The following values are all machine-learning estimates of the named functional's results, rather than calculations or measurements. Some random noise has been added.

If you need the neutral-pair binding energy for a vacant lattice site as a nearest neighbour of the Pt-on-Ge substitution in Ge, ML-estimated HSE06 gives 1.40 eV.
ML-estimated HSE06 neutral-pair binding energy (positive when the pair is more stable than its separate neutral parts) for a pair of adjacent defects in SiGe comprising a single Na interstitial and substitutional Ni on the Ge site: 1.3 eV.
[ML-estimated HSE06] The pair binding strength (energy by which the neutral pair lies below its separate neutral constituents) for Ge containing In occupying one Ge site and the Li_Ge substitutional defect as nearest neighbours is 1.07 eV.
Question: For a vacancy with two Sn and one C on neighbouring lattice sites in Si (remark: all defects neutral), what is the total vacancy-dopant binding energy in ML-estimated HSE06? Answer: about 2.3 eV.
For Sc on the Ge sublattice paired with the Ta_Ge substitutional defect at nearest-neighbour distance in SiGe (F-43m), ML-estimated HSE06 gives the neutral-pair binding energy as 1.46 eV.
The ML-estimated HSE06 value of the complex binding energy (sum of the two neutral formation energies minus that of the neutral pair) for the centre in silicon resulting from the capture of the Ag_i defect by a vacant lattice site is 4.0 eV.
When Mg occupying one Si site and a single S interstitial on neighbouring sites in SiGe is treated with ML-estimated HSE06, the defect-pair binding energy (all species neutral, positive for attraction) is 1.3 eV.
